At the ML-r2SCAN level, SnCo2Fe2La in P63/mmc, hexagonal shows a predicted electronic band gap of 0.00 eV.
According to ML-r2SCANh, SnGeSe2 in P213, cubic has a static εr of 21.7.